Estimated by a model fitted to DFT

| compound | method | remark | W_sep [J/m2] |
|---|---|---|---|
| tetragonal TaTe4(100)/hcp Os(0001) interface | ML-r2SCAN+rVV10 | - | 1.61 |
| Fm-3m ZrN(100) on F-43m InSb(110) | ML-r2SCAN+rVV10 | this method failed a lab check: work of separation | 1.06 |